Surrogate-model predictions

Formula & Space group & Case & Theory & Remark & Result \\
\hline
4H-silicon carbide & #186 & Ti-Ni pair ($\mathrm{Ti_{Si}}$–$\mathrm{Ni_{i}}$) & estimated HSE06 hybrid DFT & - & binding energy E$_{b}$ for ($\mathrm{Ti_{Si}}$-$\mathrm{Ni_{i}}$)$^{+}$ formed from $\mathrm{Ti_{Si}}^{0}$ + $\mathrm{Ni_{i}}^{+}$ (energy released on pairing) 0.5 eV \\
quartz (silica) & #154 & Sc-K pair ($\mathrm{Sc_{Si}}$–$\mathrm{K_{i}}$) & ML-HSE06 hybrid DFT & - & binding energy E$_{b}$ for ($\mathrm{Sc_{Si}}$-$\mathrm{K_{i}}$)$^{0}$ formed from $\mathrm{Sc_{Si}}^{-}$ + $\mathrm{K_{i}}^{+}$ (energy released on pairing) 1.34 eV \\
monoclinic zirconia & - & vacancy-Li pair ($\mathrm{V_{O}}$–$\mathrm{Li_{i}}$) & ML-estimated HSE06 hybrid DFT & - & binding energy E$_{b}$ for ($\mathrm{V_{O}}$-$\mathrm{Li_{i}}$)$^{+}$ formed from $\mathrm{V_{O}}^{0}$ + $\mathrm{Li_{i}}^{+}$ (energy released on pairing) 0.66 eV \\
hafnium oxide (HfO$_{2}$) & #14 & Cd hopping between interstitial positions, monoclinic, +1 charge state & surrogate r2SCAN meta-GGA & - & migration barrier 2.4 eV \\
C-type yttrium oxide & - & Ga-Na pair ($\mathrm{Ga_{Y}}$–$\mathrm{Na_{Y}}$) & ML-HSE06 hybrid DFT & - & binding energy E$_{b}$ for ($\mathrm{Ga_{Y}}$-$\mathrm{Na_{Y}}$)$^{2-}$ formed from $\mathrm{Ga_{Y}}^{0}$ + $\mathrm{Na_{Y}}^{2-}$ (energy released on pairing) 0.23 eV \\
disilicon dinitride oxide (Si$_{2}$N$_{2}$O) & #36 & Ta-C pair ($\mathrm{Ta_{Si}}$–$\mathrm{C_{i}}$) & ML-estimated HSE06 hybrid DFT & - & binding energy E$_{b}$ for ($\mathrm{Ta_{Si}}$-$\mathrm{C_{i}}$)$^{+}$ formed from $\mathrm{Ta_{Si}}^{+}$ + $\mathrm{C_{i}}^{0}$ (energy released on pairing) 0.92 eV \\
beta-gallium oxide & - & Li-Ta pair ($\mathrm{Li_{Ga}}$–$\mathrm{Ta_{Ga}}$) & ML-predicted HSE06 hybrid DFT & - & binding energy E$_{b}$ for neutral pair from neutral constituents (energy released on pairing) 6.24 eV \\
alpha-alumina & #167 & Be-Cr pair ($\mathrm{Be_{Al}}$–$\mathrm{Cr_{i}}$) & estimated HSE06 hybrid DFT & shallow levels aren't counted & (0/+) defect level above the top of the valence band 4.21 eV \\
zinc-blende CdTe & F-43m & Ga on Cd's site next to W on Cd's site & ML-predicted HSE06 hybrid DFT & - & binding energy E$_{b}$ for ($\mathrm{Ga_{Cd}}$-$\mathrm{W_{Cd}}$)$^{3+}$ formed from $\mathrm{Ga_{Cd}}^{+}$ + $\mathrm{W_{Cd}}^{2+}$ (energy released on pairing) -0.42 eV \\
zinc oxide (ZnO) & - & In-P pair ($\mathrm{In_{Zn}}$–$\mathrm{P_{O}}$) & estimated HSE06 hybrid DFT & shallow levels aren't counted & (0/+) defect level above the top of the valence band 0.84 eV \\
beta-silicon nitride & #176 & Ga-Sc pair ($\mathrm{Ga_{Si}}$–$\mathrm{Sc_{Si}}$) & ML-predicted HSE06 hybrid DFT & - & binding energy E$_{b}$ for ($\mathrm{Ga_{Si}}$-$\mathrm{Sc_{Si}}$)$^{+}$ formed from $\mathrm{Ga_{Si}}^{0}$ + $\mathrm{Sc_{Si}}^{+}$ (energy released on pairing) 0.42 eV \\
anatase TiO2 & I41/amd & K on Ti's site next to Mg on Ti's site & surrogate HSE06 hybrid DFT & shallow levels aren't counted & (-/0) defect level above the top of the valence band 1.22 eV \\
tungsten disulfide (WS$_{2}$) & #194 & Cl hopping between interstitial positions, bulk 2H, +1 charge state & ML-r2SCAN meta-GGA & - & migration barrier 0.61 eV \\
gallium arsenide (GaAs) & - & W-vacancy pair ($\mathrm{W_{Ga}}$–$\mathrm{V_{As}}$) & ML-estimated HSE06 hybrid DFT & shallow levels aren't counted & (-/0) defect level above the top of the valence band 1.06 eV \\
ZnS & F-43m & Zr migration by the interstitial mechanism, zinc-blende, charge +2 & estimated r2SCAN meta-GGA & - & migration barrier 1.18 eV \\
gallium nitride (GaN) & - & C-Cl pair ($\mathrm{C_{i}}$–$\mathrm{Cl_{i}}$) & ML-estimated HSE06 hybrid DFT & shallow levels aren't counted & (2+/3+) defect level above the top of the valence band 0.54 eV \\
2H-molybdenum disulfide & #194 & In-Re pair ($\mathrm{In_{Mo}}$–$\mathrm{Re_{Mo}}$) & surrogate HSE06 hybrid DFT & - & binding energy E$_{b}$ for ($\mathrm{In_{Mo}}$-$\mathrm{Re_{Mo}}$)$^{-}$ formed from $\mathrm{In_{Mo}}^{2-}$ + $\mathrm{Re_{Mo}}^{+}$ (energy released on pairing) 0.86 eV \\
SnO & P4/nmm & Hf migration by the interstitial mechanism, tetragonal, charge +3 & surrogate HSE06 hybrid DFT & - & migration barrier 1.23 eV \\
HZO (HfZrO$_{4}$) & #7 & Be-F pair ($\mathrm{Be_{Zr}}$–$\mathrm{F_{O}}$), ordered alloy phase & estimated HSE06 hybrid DFT & - & binding energy E$_{b}$ for neutral pair from neutral constituents (energy released on pairing) 4.77 eV \\
h-BN & P63/mmc & F on N's site next to Zn on B's site & ML-predicted HSE06 hybrid DFT & shallow levels aren't counted & (0/+) defect level above the top of the valence band 3.75 eV \\
silicon (Si) & - & As hopping between interstitial positions, neutral & ML-predicted r2SCAN meta-GGA & - & migration barrier 0.29 eV \\
diamond-cubic Ge & Fd-3m & B on Ge's site next to interstitial F & ML-estimated HSE06 hybrid DFT & shallow levels aren't counted & (2-/0) defect level above the top of the valence band 0.58 eV \\
2H-tungsten diselenide & - & Sc-Ta pair ($\mathrm{Sc_{W}}$–$\mathrm{Ta_{W}}$) & ML-estimated HSE06 hybrid DFT & shallow levels aren't counted & (3-/2-) defect level above the top of the valence band 1.06 eV \\
bixbyite indium oxide & #206 & Ba-Ti pair ($\mathrm{Ba_{In}}$–$\mathrm{Ti_{In}}$) & estimated HSE06 hybrid DFT & - & binding energy E$_{b}$ for ($\mathrm{Ba_{In}}$-$\mathrm{Ti_{In}}$)$^{+}$ formed from $\mathrm{Ba_{In}}^{0}$ + $\mathrm{Ti_{In}}^{+}$ (energy released on pairing) 0.48 eV \\